- Li2CaMn2FeO6 (C2), T = 300 K: ML-r²SCAN+U phonon thermal diffusivity 1.25 mm²/s
- Au2ZnSiTeSe3 (Cm), T = 300 K: ML-r²SCAN phonon thermal diffusivity 0.41 mm²/s
- MnZrSe3 (C2/m), T = 300 K: ML-r²SCAN+rVV10 phonon thermal diffusivity 0.75 mm²/s
- Ba2YW2O8(AsO4) (I41/a), T = 300 K: ML-r²SCAN phonon thermal diffusivity 0.73 mm²/s
- ZnFe2SnO6 (R3), T = 300 K: ML-r²SCAN+U phonon thermal diffusivity 2.26 mm²/s
- Cs2RbBP2 (C2/m), T = 300 K: ML-r²SCAN+rVV10 phonon thermal diffusivity 0.41 mm²/s
- Bi2OSe2 (P4/nmm), T = 300 K: ML-r²SCAN+rVV10 phonon thermal diffusivity 1.18 mm²/s
- Sr3(BO3)2 (R-3c), T = 300 K: ML-r²SCAN phonon thermal diffusivity 0.61 mm²/s
- AgHg2GaS4 (Pmn21), T = 300 K: ML-r²SCAN phonon thermal diffusivity 0.280 mm²/s
- RbK2InAs2 (Pbcm), at 300 K: ML-r²SCAN+rVV10 phonon thermal diffusivity 0.56 mm²/s
- Nd6Mn2InGaS14 (Cmmm), at 300 K: ML-r²SCAN phonon thermal diffusivity 0.74 mm²/s
- Cd6HfS8 (Fm-3m), at 300 K: ML-r²SCAN phonon thermal diffusivity 0.85 mm²/s